1. amorphous Fe53B30Ti17: ML-r²SCAN (remark: a learned potential made the glass; the modulus is about 15% above a fully relaxed glass's) Young's modulus 189 GPa
2. amorphous tungsten-silicon-sulfur (55 at.% W, 22 at.% Si and 23 at.% S): ML-r²SCAN+rVV10 (remark: a learned potential made the glass) density 12.18 g/cm³
3. RbCaBiBr6 (space group P-31c): ML-r²SCAN+rVV10 mean electron mass 2.52 electron masses
4. Sc<sub>10</sub>Cu<sub>4</sub>Ni<sub>12</sub>Ir<sub>3</sub> (space group F-43m, cubic): ML-r²SCAN bulk modulus 150 GPa
5. Nb<sub>2</sub>AlC(0001)/K<sub>2</sub>MgH<sub>4</sub>(001): ML-r²SCAN+rVV10 with HSE06 band edges (remark: this method failed a lab check) electron barrier 1.30 eV
6. AuCu/aluminum antimonide (110) contact: ML-r²SCAN interface energy 0.43 J/m²
7. V<sub>6</sub>Ag<sub>10</sub>Ge<sub>3</sub>Pd<sub>9</sub>S<sub>35</sub> (space group P4bm, tetragonal), I-for-S substitution: ML-DD-RSH-CAM (remark: further charges may be stable) transition level above valence band (+1/0) 0.84 eV
8. Tl<sub>5</sub>RuAu<sub>2</sub>Se<sub>6</sub> (space group P-1, triclinic), (101) facet: ML-r²SCAN+rVV10 surface energy 0.32 J/m²
9. SrHf12Sc3Al3Si (space group Pmn21): ML-r²SCAN shear modulus 54 GPa
10. barium carbonate (001)/ceria(111) heterojunction: ML-r²SCAN+rVV10 with HSE06 band edges valence offset (film less substrate) 0.72 eV
11. potassium/4H-SiC(000-1) contact: ML-r²SCAN with HSE06 band edges (remark: this method failed a lab check) electron barrier 3.13 eV
12. BaCrN<sub>3</sub> (space group Cmcm, orthorhombic), (131) facet: ML-r²SCAN work function 2.87 eV
13. CsBiSc<sub>2</sub>O<sub>6</sub> (space group R-3, rhombohedral), Ba-for-Cs substitution, in the growth environment that most promotes this defect: ML-r²SCAN with HSE06 band edges (remark: further charges may be stable) formation energy with Fermi level in mid gap 0.11 eV
14. β-Al<sub>0.25</sub>In<sub>0.25</sub>Ga<sub>1.5</sub>O<sub>3</sub>–β-Al<sub>1.5</sub>In<sub>0.25</sub>Sc<sub>0.25</sub>O<sub>3</sub> heterointerface, strained to β-Al<sub>0.5</sub>Ga<sub>1.5</sub>O<sub>3</sub> (010): an ML model of a dielectric-dependent hybrid+SOC (remark: this method failed a lab check) hole barrier from the first layer into the second 0.22 eV
15. beryllium selenide (110)/lanthanum fluorosulfide (001) heterojunction: ML-r²SCAN+rVV10 with HSE06 band edges valence offset (film less substrate) 1.18 eV
16. HfNbCu (space group Pnma, orthorhombic), (201) facet: ML-r²SCAN work function 3.97 eV